Learned estimates of DFT results (not calculations):

Within ML-r²SCAN, the (001) surface of CaSrP2O7 (P-1) (from the bulk band edges) is found to have an ionization potential of 7.33 eV.
Within ML-r²SCAN, a neutral O vacancy defect in Ca2La3Nb2O12 (No. 2) (under oxygen-rich conditions) is found to have an E_form of -0.29 eV.
Within ML-r²SCAN+rVV10 with HSE06 band edges, HfS2 monolayer supported on Zn(0001) (remark: this method failed a lab check) is found to have a Schottky barrier height for electrons of 0.27 eV.
Within ML-r²SCAN, the (331) surface of FeV4S8 (F-43m) is found to have a surface energy of 0.48 J/m^2.
Ba3YRhO6 (No. 167) (absolute temperature 300 K) was studied in ML-r²SCAN, where its isotopically pure lattice thermal conductivity equals 5.8 W/(m·K).
Within ML-r²SCAN, a neutral Ge vacancy in Mg5Cu4Ge (P321) (Ge-rich) is found to have an E_form of 0.87 eV.
a (0 1 0)-oriented SnTe surface (No. 36) was studied in ML-r²SCAN, where its ionization potential equals 4.44 eV.
Within ML-r²SCAN with HSE06's shift, amorphous Ge15Te23Se62 (at.%) (remark: a learned potential made the glass; this method failed a lab check) is found to have an estimated E_g (Tauc) of 1.19 eV.
Within ML-r²SCAN+rVV10 with HSE06 band edges, Pm-3m TlCl(100) on I4/mmm KAgO(101) is found to have a valence band offset (TlCl relative to KAgO) of -0.40 eV.
Within ML-r²SCAN, K8Rb2Li3HgBi5 (No. 2) is found to have a m_h* of 2.90 m_0.
Within ML-HSE06, the (010) surface of GaS (C2/m) (from the bulk band edges) is found to have an ionization potential of 6.34 eV.
Within ML-HSE06, Cs2RbIrO4 (No. 119) is found to have an estimated bandgap energy of 1.96 eV.
MgGaOSCl (No. 164) was studied in ML-r²SCAN+rVV10, where its effective mass of electrons equals 0.35 m_0.
A (1 1 0) slab of petzite (Ag3AuTe2) was studied in ML-r²SCAN, where its surface energy equals 0.30 J/m^2.
a (10-12)-oriented TlZr3N2 surface (No. 194) was studied in ML-r²SCAN+rVV10, where its work function Φ equals 3.38 eV.
Within an ML model of a dielectric-dependent hybrid+SOC, the Na0.5K0.5NbO3/YLu0.25In0.75O3 interface on a (001) NdScO3 substrate (remark: this method failed a lab check) is found to have a conduction band offset (YIn0.75Lu0.25O3 relative to K0.5Na0.5NbO3) of 2.33 eV.
Ta vacancy hopping in ScTaIr2Sb2 (No. 31) (ion charge: 2, path: the easiest) was studied in ML-r²SCAN on a learned potential's paths, where its migration barrier equals 3.10 eV.
Ta9Pd3Rh (No. 11) was studied in ML-r²SCAN, where its plasma frequency equals 3.16 eV.
C40H24N2Fe2O10 (No. 2) was studied in ML-r²SCAN+rVV10, where its effective mass of electrons equals 9.0 m_0.
the Cu2As/InP(001) metal-semiconductor junction was studied in ML-r²SCAN, where its γ_int equals 0.40 J/m^2.
Within ML-r²SCAN, Ca2AuSi3 (No. 70) is found to have an estimated bandgap energy of 0.00 eV.
olivine-type Mg2SnS4 was studied in ML-r²SCANh, where its formation enthalpy equals -1.18 eV/atom.
Within ML-HSE06 on a learned potential's paths, Y vacancy hopping in Y3BiO6 (No. 166) (ion charge: 2, path: the easiest) is found to have a migration barrier of 2.12 eV.
Within ML-r²SCAN+U, Ba2NdMoO6 (C2/m) is found to have a m_h* of 5.3 m_0.